compound, space group, method, c-axis electron effective mass [m₀]
MnFeMoO6, P42nm, ML-r2SCAN+U, 2.55